ML estimates for possibly hypothetical materials (not first-principles results).

| Formula | Symmetry | Case | Functional | Remark | Result |
|---|---|---|---|---|---|
| amorphous Si62La23Hf15 oxynitride with 34% N | - | - | ML-r2SCAN+rVV10 | a learned potential made the glass | material density 4.78 g/cm³ |
| Au(111) on C-ended Ti3AlC(001) (antiperovskite structure) | - | - | ML-r2SCAN+rVV10 | this method failed a lab check | reversible work per unit area to separate the interface into two free surfaces 2.86 J/m2 |
| Cs₃MnCl₇ | P4/mbm | - | ML-r2SCAN+U+rVV10 | - | electron effective mass m* 6.0 m₀ |
| amorphous La57As43 oxide | - | - | ML-DFT (r2SCAN) | a learned potential made the glass | formation energy per atom -2.95 eV per atom |
| crystalline HfMo/a-ZrO₂ | - | - | ML-DFT (r2SCAN) | a learned potential made the glass; this method failed a lab check | effective work function 3.60 eV |
| amorphous gallium-germanium-antimony-tellurium (13 at.% Ga, 7 at.% Ge, 55 at.% Sb and 25 at.% Te) | - | - | ML-r2SCAN+rVV10 | a learned potential made the glass | material density 5.90 g/cm³ |
| amorphous Ge55Mg45 oxynitride with 37% N | - | - | ML-DFT (r2SCAN) | a learned potential made the glass | formation energy per atom -1.82 eV per atom |
| junction between AlₓGa₁₋ₓAs (x = 0.75) and InₓGa₁₋ₓAs (x = 0.1875), strained to In₀.₂₅Ga₀.₇₅As (110) | - | - | ML-HSE06 + spin-orbit coupling | this method failed a lab check | valence-band offset (Al₀.₇₅Ga₀.₂₅As minus In₀.₁₈₇₅Ga₀.₈₁₂₅As) -0.39 eV |
| monolayer WSi₂N₄ in contact with VN (100) | - | - | ML-r2SCAN+rVV10 with HSE06 band edges | this method failed a lab check | Schottky barrier Φ_n 0.68 eV |
| amorphous Sc-doped GeO₂ (15 cation % Sc) | - | - | ML-DFT (r2SCAN) | a learned potential made the glass | estimated band gap including tail states 3.65 eV |
| Sc₃PtGe₃(102) | P4/mmm | - | ML-DFT (r2SCAN) | - | surface energy σ 1.25 J/m2 |
| Ca₄SiN₄ | P-1 | interchange of one Si atom and one Ca atom, charge: 0 | ML-DFT (r2SCAN) | - | site-exchange energy for two neighboring atoms 4.10 eV |
| Sr3Ti2Mn5Sn6O26 | R-3 | - | ML-r2SCAN+U, with HSE06's ε∞ | - | static k value 22.2 |
| Ac3Pr3Bi2S10Cl4 | C2/c | - | ML-r2SCAN+rVV10 | 4f levels left out | estimated band gap 2.46 eV |
| monolayer WS2 on CoSi2(111) | - | - | ML-r2SCAN+rVV10 | - | unrelaxed separation energy per unit area 0.36 J/m2 |
| amorphous Al29H27Ti25C19 at 2.713 g/cm³ | - | - | ML-DFT (r2SCAN) | a learned potential made the glass | DC dielectric constant 15.8 |